Estimates, from a fitted model

ML-estimated band gap [electronvolts]
KLaSn3Pb2S8 1.3
ScBAs2 0.77
InP0.6Sb0.4 0.60
Ba3InS4F 3.3
CsHg2F3 2.7
BaY4PdBr4O18 2.4
CsGaSi5O12 7.0
NaHgSiAgSe4 1.8
Nd2S0.94Br0.06O2 4.3
BaAlIn0.1Ga0.9S4 4.1
Er0.5La1.5Ir2O7 0.15
RbLaGeSe4 2.5
In0.23Ga1.77HgSe4 1.9
BaZn4InO7 2.9
Zr2S0.97O0.03N2 2.9
Cd0.09Hg0.91Se 0.58
Cu1.52Mg0.4O0.9N0.18 1.9
Ag2ZnGeSe4 [I-4] 1.6
LaSe0.97S0.03F 2.5
NaEuHoAlO5 3.5
BaZn3O4 3.5
Cr2Se0.52S2.48 0.9
K6Zn3Ge5Se12S4 2.4
Nd0.1Pr0.9LuSe3 1.5